Estimates, from a fitted model

Columns: ML-estimated volume per atom [Å³]; ML-estimated Debye θ [kelvins]; ML-estimated highest zone-center phonon frequency [cm⁻¹]; ML-estimated point of fusion [K]
PbH2Br2O7: 14.14 201 1701 489
As9P6Se4S10O20F65: 15.56 192 1331 342
YbKO2: 15.27 372 506 2078
VNaP2S6: 21.7 228 628 974
Rb3DyGe3H2O10: 15.81 302 1530 1191
Zn2SeCl1.8I0.2O3: 19.33 224 819 845
Ba2LiLaZr4O12: 13.90 498 791 2331
KCeO2: 17.75 361 420 2058
AgH9Sb2C6Br: 13.43 198 2940 519
Tm6SbH3S13: 19.86 249 1102 1302
LaCoBi: 24.6 199 204 1373
I4/m W5Sb4: 19.39 280 255 1822
SrAgInTe3: 31.2 166 160 1083
BaGa5Ir: 20.4 260 235 1199
Ca6Fe23: 15.34 350 310 1391
Cs9P9Ru2O30: 17.67 263 1173 1078
Er2Co2SiC: 15.47 350 583 1737
KYMo2S8: 25.0 212 506 1137
Pr2Te5O13: 15.36 275 773 1219
Ba2Ag2Hg2S5: 25.1 193 319 1162
Tl2Ag3As3O12: 13.98 243 855 995
NiH9NO6F4: 9.23 344 3420 402
Cs2WAs2O9: 17.82 257 1026 1119
Cs4W5O17: 16.87 242 988 1149